Rough figures, taken from calculations and perturbed at random.

The approximate HSE value of the segregation energy from bulk In₀.₅Al₀.₅As for Te in place of As at the interface of In0.5Al0.5As on In0.5Ga0.5As(001) (1.44×10¹⁴ per cm²) is -0.2 eV.
We report the approximate HSE segregation energy relative to bulk germanium for the GaAs/Ge(001) heterojunction with Sn replacing an interfacial Ge atom (areal density 1.55 × 10¹⁴ cm⁻²) as -0.13 eV.
Note on boron substituted for gallium or indium at the interface between In₀.₂₅Ga₀.₇₅As and the GaAs(001) substrate (areal density 0.78 × 10¹⁴ cm⁻²): segregation energy from bulk In₀.₂₅Ga₀.₇₅As with approximate r²SCAN is about 0.1 eV.
The predicted segregation energy from bulk In₀.₂₅Ga₀.₇₅N for boron substituted for gallium or indium at the interface between In₀.₂₅Ga₀.₇₅N and the GaN(0001) substrate (areal density 2.85 × 10¹⁴ cm⁻²), using approximate HSE, is -0.06 eV.
